compound, space group, method, bulk modulus [GPa]
TiTaMn2Mo, P21/m, ML-r²SCAN, 147
Ca7Bi2S10, P-1, ML-r²SCAN, 54
Ca3Y2Ag5O10, P4/mmm, ML-r²SCAN, 116
Sr3Cs2Cl8, C2/m, ML-r2SCAN+rVV10, 16.8
Ga2CoN3, P-4m2, ML-r²SCAN, 196
Al7As3Se6, P-31m, ML-r²SCAN, 33.2
In4Ni2Ho5, Pbam, ML-r²SCAN, 74
In6B, Cm, ML-r2SCAN+rVV10, 45.1
InPd5, Cmmm, ML-r²SCAN, 170
Zr3Y2CN4, R3m, ML-r²SCAN, 217
SrClO4H, Pbcm, ML-r2SCAN+rVV10, 47.6
Ca3Zn4Cu6Pd2, P4/m, ML-r²SCAN, 81
Cs3InP2, P42/mbc, ML-r2SCAN+rVV10, 17.8
GaRb2Sb2, Pnma, ML-r2SCAN+rVV10, 15.5
In8NbGe7Si8P24, Cm, ML-r²SCAN, 69
InCa2SbN4, I-42m, ML-r²SCAN, 103